Estimated by a model fitted to DFT

Within ML-HSE06, a complex of Hf in place of one Si atom and a Te atom occupying an O site in alpha-quartz SiO2 (space group P3221) (remark: shallow levels aren't counted) is found to have a transition level above valence band (0/-1) of 7 eV.
Within ML-HSE06, N at an O site next to Si on the La site in rhombohedral LaAlO3 is found to have a binding energy of the complex formed via N_O(-1) + Si_La(+1) → N_O–Si_La(0) of 0.81 eV.
A single H interstitial and one Zr atom in place of a host Cd atom side by side in zinc-blende CdTe was studied in estimated HSE06, where its pair binding energy for a Fermi level at mid-gap equals -0.03 eV.
The K_Sc-Si_O complex in cubic Sc2O3 (space group Ia-3) was studied in ML-HSE06, where its complex binding energy for total charge 0 equals 2.32 eV.
Within ML-predicted HSE06, interstitial F next to interstitial Mn in polar orthorhombic HfO2 (remark: shallow levels aren't counted) is found to have a transition level above valence band (-3/-4) of 5.76 eV.
The As_Ge-Au_Ge complex in diamond-cubic Ge (space group Fd-3m) was studied in estimated HSE06 (remark: shallow levels aren't counted), where its thermodynamic -1/-2 level above the valence band equals 0.71 eV.
Within ML-predicted HSE06, the first-neighbour pair formed by a single Fe atom replacing Zr and the Ti-on-Zr substitution in HfZrO4 (space group Pc) (an ordered alloy) is found to have a complex binding energy, Fe_Zr(-2) + Ti_Zr(-2) → Fe_Zr–Ti_Zr(-4) of -0.38 eV.
Within ML-HSE06, a nearest-neighbor pair of lithium replacing a zinc atom and an aluminum atom occupying an indium site in InGaZnO4 (space group P2/m) (an ordered alloy) (remark: shallow levels aren't counted) is found to have a thermodynamic 0/-1 level above the valence band of 0.67 eV.
Vacancy-mediated C_Te (V_Te partner) in charge state -2 in ZnTe (space group F-43m) (zinc-blende) was studied in surrogate HSE06, where its energy barrier for diffusion (excluding formation) equals 2.24 eV.
A vacancy of Ga next to a vacancy of Ga in beta-Ga2O3 (space group C2/m) was studied in ML-estimated HSE06 (remark: shallow levels aren't counted), where its transition level for 0/-2 relative to the VBM equals 1.9 eV.
Within ML-estimated HSE06, the first-neighbour pair formed by a single Si atom replacing Se and H at an interstitial site in 2H-WSe2 (space group P63/mmc) is found to have a binding energy associated with Si_Se(-2) + H_i(+1) → Si_Se–H_i(-1) of 2 eV.
The +3 state of vacancy-mediated As_N (V_N partner) in AlN (space group P63mc) (wurtzite) was studied in ML-predicted HSE06, where its long-range migration barrier equals 3.58 eV.